formula & functional & remark & electron barrier from Cd0.625Mg0.375S0.5625Te0.4375 into In0.6875Ga0.3125As [eV] \\
\hline
Cd0.625Mg0.375S0.5625Te0.4375/In0.6875Ga0.3125As on CdS0.5625Se0.4375(001) & ML-HSE06 + SOC & this method failed a lab check & -0.7 \\